Estimates for ideal, clean interfaces

TbMg (110) on rhodium (111) | surrogate r2SCAN+rVV10 | work of separation: 4.27 J/m²